ZrRu(100) on RbLuS₂(10-14) | ML-r2SCAN+rVV10 with HSE06 band edges (remark: this method failed a lab check) | electron barrier 0.67 eV